# Values estimated by a neural network for known or invented materials

## Mg5Zr in C2/m
ML-r2SCAN meta-GGA results
modulus of elasticity in shear: 28.5 GPa

## Mg5Se4S in Immm, S on Se's site, in the growth that favours it most
ML-r2SCAN with HSE06 band edges results
remark: further charges may be stable
defect formation energy at mid-gap: 0.03 eV

## AgMg(110)/MoB2(10−14)
ML-r2SCAN+rVV10 results
remark: this method failed a lab check
W_sep: 2.43 J/m2

## RaSiO3 in R-3m
ML-r2SCAN meta-GGA results
estimated energy band gap: 3.73 eV

## amorphous Pt60La40 oxide
ML-r2SCAN+rVV10 results
remark: a learned potential made the glass
ΔE_form: -2.24 eV/atom

## Zr3V on a HfO2 substrate
ML-r2SCAN meta-GGA results
remark: a learned potential made the glass
unrelaxed interfacial separation energy per unit area: 3.84 J/m2

## a-Hf20.6Ba17.3Al3.3O50.1N8.8
ML-r2SCAN+rVV10 results
remark: a learned potential made the glass
ρ: 6.95 g cm⁻³

## amorphous Ge43Si12Se45
ML-r2SCAN+rVV10 results
remark: a learned potential made the glass
Young's modulus: 34.8 GPa

## B18H14Cl2N2Pd in C2/c, no. 15
ML-r2SCAN+rVV10 results
formation energy from the elements: -0.23 eV/atom

## a-B34.4Na16.2O28.6N20.7
ML-r2SCAN with HSE06's shift results
remark: a learned potential made the glass; this method failed a lab check
estimated E_g (Tauc): 5.10 eV

## junction between InAs and InxAl1−xAs (x = 0.4375), (110) orientation, at the in-plane lattice constant of In0.8125Ga0.1875As
ML-HSE06 + spin-orbit coupling results
remark: this method failed a lab check
conduction band offset E_c(In0.4375Al0.5625As) − E_c(InAs): 0.54 eV

## Ba(110)/CaF2(110)
ML-r2SCAN+rVV10 results
remark: this method failed a lab check
W_sep: 0.56 J/m2

## Mn ferrite (MnFe2O4) in Pc, no. 7, (110) surface plane
ML-r2SCAN+U results
ionization potential (IP): 5.35 eV

## (21-30)-oriented Ga3P2Se2 surface in P3_221, no. 154
ML-r2SCAN+rVV10 results
specific surface energy: 0.67 J/m2

## ordered Cs0.5Li0.5Al2SbTe2 in P-1, no. 2
ML-r2SCAN meta-GGA results
compression modulus: 26.3 GPa

## NaSn2GaTe4 in I-42m
ML-HSE06 hybrid DFT results
estimated energy band gap: 0.61 eV